Estimated by a model fitted to DFT

## CrB₄(100)/GaSb(100) interface
ML-estimated r2SCAN+rVV10 results
remark: this method failed a lab check: work of separation
work of separation W_sep: 2.7 J/m²

## Ti₂GaN(0001)/BaSe(100) interface
ML-estimated r2SCAN+rVV10 results
remark: this method failed a lab check: work of separation
work of separation W_sep: 1.4 J/m²